# Estimates from a network trained on simulations for real and hypothetical materials (not first-principles results)

When NaLaTa2O7 (space group Ima2) is calculated with ML-r²SCAN, the conduction-band effective mass is 0.84 m₀.
We ran ML-r2SCAN0 on Sr3Dy4O9 (space group Cc) (remark: without LO-TO splitting) and found that its highest-frequency Γ mode without LO–TO splitting is 645 cm^-1.
When Fe3GaO6 (space group Pna21) is calculated with ML-r2SCAN+U and HSE06, the electronic part of the relative permittivity (ε_el) is 5.06.
When Mg3WN4 (space group I-42m) is calculated with ML-r²SCAN, the electronic part of the relative permittivity (ε_el) is 4.74.
We ran ML-r2SCANh on Bi3GaSi6O18 (space group P3) and found that its predicted energy gap is 4.92 eV.
When Ir/AlGaAs2(110) is calculated with ML-r²SCAN, the γ_int is 0.78 J m⁻².
We ran ML-r2SCAN with HSE06's shift on SiO2-MgO-Ta2O5 glass (molar ratio 81:16.4:2.6) (remark: a learned potential made the glass; this method failed a lab check) and found that its predicted Tauc gap is 5.93 eV.
We ran ML-r2SCAN+rVV10 with HSE06 band edges on hexagonal Ti(0001) on trigonal Si3N4(10-10) (remark: this method failed a lab check) and found that its n-SBH is 3.47 eV.
We ran ML-r2SCAN+rVV10 on Bi3AlS6 (space group R3m) (at 300 K) and found that its κ_L (isotopically pure) is 1.49 W/m·K.
When the a-Al0.8Sm0.2O1.5–ML WSe2 interface is calculated with ML-r2SCAN with hybrid band edges (remark: a learned potential made the glass; this method failed a lab check; 4f levels left out), the conduction-edge offset (insulator relative to the semiconductor) is 1.75 eV.
We ran ML-r²SCAN on amorphous SiO2/HfO2 with an oxide layer of Sc, at 3.6×10¹⁴ cations/cm² (remark: a learned potential made the glass; this method failed a lab check; the HfO2 is largely crystalline) and found that its ΔV_th is -0.118 V.
We ran ML-r2SCAN and r2SCAN+rVV10 on Mg2TeS (space group P3m1) and found that its total (electronic + ionic) dielectric constant is 7.1.
When the (010) face of K2In2ZrTe4 (space group C222) is calculated with ML-r2SCAN+rVV10, the ionization potential is 2.93 eV.
When Tl(0001) on ZnAl2O4(001) (spinel structure) is calculated with ML-r2SCAN+rVV10 (remark: this method failed a lab check), the W_sep is 0.49 J m⁻².
We ran ML-r²SCAN on glassy Ga36.4Mg4.5O59.1 (remark: a learned potential made the glass) and found that its energy of formation is -2.29 eV/atom.
We ran ML-r2SCAN+rVV10 on tetragonal NbP(101) deposited on cubic PbS(111) (remark: this method failed a lab check) and found that its W_sep is 1.22 J m⁻².
When glassy AsSbS (atomic ratio As:Sb:S = 45:11:44) is calculated with an ML model of a learned potential, the mass density ρ_m is 3.64 g/cm3.
When the InAlAs (In content 18.75%)/AlAsP (P content 81.25%) interface, coherently strained to (001)-oriented GaP is calculated with ML-HSE06 + SOC (remark: this method failed a lab check), the conduction band offset of the second layer with respect to the first layer is -0.10 eV.
We ran ML-r2SCAN with HSE06's shift on glassy Pb35.8La7.4Sn3.3O53.5 (remark: a learned potential made the glass; this method failed a lab check) and found that its predicted Tauc gap is 2.59 eV.
When the (100) face of SrNdSi4 (space group I-4m2) is calculated with ML-r²SCAN, the surface formation energy is 0.75 J m⁻².
When the (210) face of Lu2IrGe (space group Fm-3m) is calculated with ML-r2SCAN+rVV10, the WF is 3.54 eV.
When FeNiIr6 (space group P4/mmm) is calculated with ML-GGA-PBEsol, the ρ(300 K) is 22.8 uOhm cm.
We ran ML-r²SCAN on Ba9Sr9Sc2Ta2V2 (space group P4/mmm) and found that its elastic shear modulus is 8.2 GPa.
We ran ML-HSE06 + SOC on In0.25Ga0.75As/In0.3125Ga0.6875As0.4375P0.5625 on InP(001) (remark: this method failed a lab check) and found that its conduction band offset of the second layer with respect to the first layer is 0.27 eV.
We ran ML-r²SCAN on CrTi2SnN (space group Cmcm) and found that its ρ(300 K) is 60 uOhm cm.
We ran ML-r²SCAN on amorphous SiO2/HfO2 with an oxide layer of 50% Nd and 50% Yb (remark: a learned potential made the glass; this method failed a lab check; the HfO2 is largely crystalline) and found that its ΔV_th is -0.430 V.
We ran ML-r²SCAN on Ba8Ga2Sn (space group C222) and found that its plasma frequency is 1.03 eV.
We ran ML-r2SCAN+rVV10 on Y2Si (space group I4/mmm) and found that its orientation-averaged linear expansion coefficient α(300 K) is 10.3 ×10⁻⁶ K⁻¹.
We ran ML-r2SCAN+rVV10 on monolayer PdSe2 on As(0001) and found that its unrelaxed W_sep is 0.30 J m⁻².
We ran ML-r²SCAN on ZrB12/InAlP2(110) and found that its γ_int is 1.50 J m⁻².
When the (11-1) face of Ca2PdWO6 (space group P21/c) (from the bulk band edges) is calculated with ML-r2SCAN+rVV10, the ionization potential is 5.10 eV.
When the (113) face of U2CaIn8 (space group P4/mmm) is calculated with ML-r²SCAN, the WF is 3.73 eV.